Values estimated by a neural network (not calculations).

When Sc5Ge2Te2 [Cmce] is calculated with ML-DFT-r2SCAN, the hydrostatic bulk modulus is 74 GPa.

When Mg6CoIn2 [P-62m] is calculated with ML-DFT-r2SCAN, the hydrostatic bulk modulus is 47 GPa.

We ran ML-DFT-r2SCAN on Pb2CuIrO6 [C2/m] and found that its hydrostatic bulk modulus is 89 GPa.

We ran ML-DFT-r2SCAN on Hf2BiPd [P63/mmc] and found that its hydrostatic bulk modulus is 119 GPa.

When Mg9Ta2MoAs6C6 [Cmcm] is calculated with ML-DFT-r2SCAN, the hydrostatic bulk modulus is 90 GPa.

When Al8Cu2NiRuRh4 [Cm] is calculated with ML-DFT-r2SCAN, the hydrostatic bulk modulus is 179 GPa.

When HfZrRu2Te2 [P-4m2] is calculated with ML-r2SCAN+rVV10, the hydrostatic bulk modulus is 153 GPa.

When Y5CuSe4 [C2/m] is calculated with ML-DFT-r2SCAN, the hydrostatic bulk modulus is 73 GPa.

When Ca3ThSi2O9 [P1] is calculated with ML-DFT-r2SCAN, the hydrostatic bulk modulus is 105 GPa.

We ran ML-DFT-r2SCAN on Y2Rh4As3P [P-4m2] and found that its hydrostatic bulk modulus is 157 GPa.

When Ca3Pt2Al [Fd-3m] is calculated with ML-DFT-r2SCAN, the hydrostatic bulk modulus is 66 GPa.

We ran ML-DFT-r2SCAN on Na7Au9S8 [C2] and found that its hydrostatic bulk modulus is 27 GPa.

We ran ML-DFT-r2SCAN on CuPtZn [Imma] and found that its hydrostatic bulk modulus is 176 GPa.

When Mn2Ni6Rh [C2/m] is calculated with ML-DFT-r2SCAN, the hydrostatic bulk modulus is 191 GPa.

We ran ML-DFT-r2SCAN on Sc2MoZn3 [R-3m] and found that its hydrostatic bulk modulus is 111 GPa.

When LaPdScSe3 [Pmm2] is calculated with ML-DFT-r2SCAN, the hydrostatic bulk modulus is 75 GPa.